Formula, Space group, Theory, Average electron effective mass [m_e]
RaCaBr₂Cl₂, Pmm2, ML-r2SCAN+rVV10, 0.5